Rough figures, taken from calculations and perturbed at random.

In the approximate r²SCAN+rVV10 with HSE06 band edges description of a bilayer with WTeSe on top of Bi2Se3 (remark: unreliable, as it has next to no gap; this method failed a lab check: barrier for holes), the valence-band edge of the bottom layer above that of the top layer is about -0.9 eV.
Note that the approximate r²SCAN+rVV10 ideal work of separation (W_sep) for Cr(110) on top of Zr-terminated Zr2SnC(0001) is about 4.56 J m-2.
At the approximate DFT (r2SCAN) level, the energy at the Al site in bulk Al0.25Ga0.75N relative to the main interface site for Mn substituting for Al or Ga at the Al0.25Ga0.75N/GaN(0001) interface (2.85×10¹⁴ per cm²) is 0.0 eV.
The short answer is that the approximate r²SCAN+rVV10 with HSE06 band edges valence-band edge of the film above that of the substrate for SnTe(100) on an Y2Ge2O7(001) substrate is 4.89 eV.
Turning to C in place of N at the interface of AlN on GaN(0001) (2.85×10¹⁴ per cm²), the approximate DFT (r2SCAN) dopant energy at the interface relative to that in bulk AlN amounts to about -1.11 eV.
Going by approximate r²SCAN (Ansatz, on VASP's structure), the electron Schottky barrier shift ΔφBn for an amorphous Ti0.62(Si,Ge)0.38 contact on Si0.5Ge0.5 (sample 1) with P in place of the plane-1 Si atom at site 3 (adjacent to 2 Ti, 1 Ge and 2 Si) should be -0.31 eV.
The approximate r²SCAN+rVV10 with HSE06 band edges number for the valence-band edge of the bottom layer above that of the top layer of a bilayer with YOBr on top of GaTe (remark: this method failed a lab check: barrier for holes) is about 2.25 eV.
